A fitted model's guesses for materials that may not exist

MgZn₄CdSi₂Se₂S₆ (P1̄, triclinic), Sn_Cd, under the most favorable growth conditions for the defect by ML-r2SCAN with HSE06 band edges (remark: further charges may be stable) → formation energy in the -1 charge state with the Fermi level at the valence band maximum 2.72 eV
NaCd2AlTe4 (Pmn21), Na on Al's site, in the growth that favours it most by ML-r2SCAN+rVV10 with HSE06 band edges (remark: further charges may be stable) → formation energy in the -1 charge state with the Fermi level at the valence band maximum 2.45 eV
Ca₃SnP₃ (P2₁/c, monoclinic), O_P, under the most favorable growth conditions for the defect by ML-r2SCAN+rVV10 with HSE06 band edges (remark: further charges may be stable) → formation energy in the -1 charge state with the Fermi level at the valence band maximum 2.49 eV
scandium oxide (C2/m, monoclinic), Mg_Sc, under the most favorable growth conditions for the defect by ML-r2SCAN with HSE06 band edges (remark: further charges may be stable) → formation energy in the -1 charge state with the Fermi level at the valence band maximum 2.40 eV
Sr₂P₂S₆ (P2₁/c, monoclinic), C_S, under the most favorable growth conditions for the defect by ML-r2SCAN with HSE06 band edges (remark: further charges may be stable) → formation energy in the -1 charge state with the Fermi level at the valence band maximum 5.89 eV
tellurium (P3₁21, trigonal), Se_Te, under the most favorable growth conditions for the defect by ML-r2SCAN+rVV10 with HSE06 band edges (remark: further charges may be stable) → formation energy in the -1 charge state with the Fermi level at the valence band maximum 1.05 eV
ZnBeTe₂ (Pmn2₁, orthorhombic), Dy_Zn, under the most favorable growth conditions for the defect by ML-r2SCAN+rVV10 with HSE06 band edges (remark: further charges may be stable) → formation energy in the -1 charge state with the Fermi level at the valence band maximum 4.64 eV
indium oxide (R3̄c, rhombohedral), Te_O, under the most favorable growth conditions for the defect by ML-r2SCAN with HSE06 band edges (remark: further charges may be stable) → formation energy in the -1 charge state with the Fermi level at the valence band maximum 6.84 eV
Mg3ZnSn6Hg2As12 (P-1), As vacancy, in the growth that favours it most by ML-r2SCAN with HSE06 band edges (remark: further charges may be stable) → formation energy in the -1 charge state with the Fermi level at the valence band maximum 1.90 eV
Na2AgAs (Pnma), Sr on Ag's site, in the growth that favours it most by ML-r2SCAN+rVV10 with HSE06 band edges (remark: further charges may be stable) → formation energy in the -1 charge state with the Fermi level at the valence band maximum 3.85 eV
Dy₃CuGeSe₇ (P6₃, hexagonal), Sb_Ge, under the most favorable growth conditions for the defect by ML-r2SCAN with HSE06 band edges (remark: further charges may be stable) → formation energy in the -1 charge state with the Fermi level at the valence band maximum 2.83 eV
tungsten ditelluride (P6₃/mmc, hexagonal), Cu_W, under the most favorable growth conditions for the defect by ML-r2SCAN+rVV10 with HSE06 band edges (remark: further charges may be stable) → formation energy in the -1 charge state with the Fermi level at the valence band maximum 2.80 eV